* Ce4N3 (Pm-3m): ML-r2SCAN meta-GGA resistivity ρ at 300 K 41.3 μΩ-cm
* amorphous Si67In19B9Ti5 oxide: ML-r²SCAN with HSE06's shift (remark: a learned potential made the glass; this method failed a lab check) predicted Tauc bandgap E_g 4.70 eV